InMg4Pt (P4/mmm) by ML-GGA-PBEsol => modulus of rigidity (G) 25.6 GPa
Y₂Sc₂Ge₂C (I4/mmm) by ML-r2SCAN meta-GGA => modulus of rigidity (G) 69 GPa
CaAl₂Si₂O₈ (P3̄c1) by ML-r2SCAN meta-GGA => modulus of rigidity (G) 50 GPa
Y₃Sc₃Sb₄P₂ (Pm) by ML-r2SCAN+rVV10 => modulus of rigidity (G) 45.9 GPa